A fitted model's guesses

TiAl on AlSb(001) was studied in ML-r2SCAN meta-GGA, where its interfacial energy σ equals 0.92 J/m². Within ML-r2SCAN meta-GGA, the interface between ScSi and AlN(000-1) is found to have an interfacial energy σ of 1.84 J/m². the interface between K and InAlP2(001) was studied in ML-r2SCAN meta-GGA, where its interfacial energy σ equals -0.10 J/m². Within ML-r2SCAN meta-GGA, the interface between WIr and β-Ga2O3(-201) is found to have an interfacial energy σ of 2.19 J/m². Within ML-r2SCAN meta-GGA, the interface between Sr and N-terminated diamond(001) is found to have an interfacial energy σ of 1.60 J/m². Within ML-r2SCAN meta-GGA, VPt3 on SiGe(001) is found to have an interfacial energy σ of -0.59 J/m². Within ML-r2SCAN meta-GGA, the interface between LaPt5 and InP(001) is found to have an interfacial energy σ of 0.10 J/m². the interface between YIr and Cd2SeTe(110) was studied in ML-r2SCAN meta-GGA, where its interfacial energy σ equals -0.53 J/m². Ru2Si on AlGaAs2(110) was studied in ML-r2SCAN meta-GGA, where its interfacial energy σ equals 0.96 J/m². the interface between HfB2 and Si(111), with Zn segregated at the interface was studied in ML-r2SCAN meta-GGA, where its interfacial energy σ equals 1.78 J/m². the interface between Ir2Si and diamond(110) was studied in ML-r2SCAN meta-GGA, where its interfacial energy σ equals 3.86 J/m². Within ML-r2SCAN meta-GGA, TiGe2 on AlGaAs2(001) is found to have an interfacial energy σ of 0.92 J/m². the interface between ScZn12 and SiGe(001) was studied in ML-r2SCAN meta-GGA, where its interfacial energy σ equals 0.80 J/m². Within ML-r2SCAN meta-GGA, the interface between TiZn3 and InGaAs2(110) is found to have an interfacial energy σ of 0.59 J/m². the interface between WGe2 and AlSb(001) was studied in ML-r2SCAN meta-GGA, where its interfacial energy σ equals 1.27 J/m². Within ML-r2SCAN meta-GGA, the interface between CaSi and ZnO(0001) is found to have an interfacial energy σ of -3.49 J/m².